Neural-network predictions for materials that may not exist (not calculations)

Within ML-r2SCAN+rVV10 shifted to the HSE06 gap, Ca3Sn2P4 in C2/c is found to have a double refraction for 589 nm light of 0.42.

CsCaYF6 in Imma was studied in ML-r2SCAN shifted to the HSE06 gap, where its double refraction for 589 nm light equals 0.0110.

Within ML-r2SCAN+rVV10 shifted to the HSE06 gap, trigonal C₄H₈CaF₄MnN₂O₄ in P3₂21 is found to have a double refraction for 589 nm light of 0.064.

monoclinic Co₃(PaO₄)₂ in P2₁/c was studied in ML-r2SCAN+U shifted to the HSE06 gap, where its double refraction for 589 nm light equals 0.097.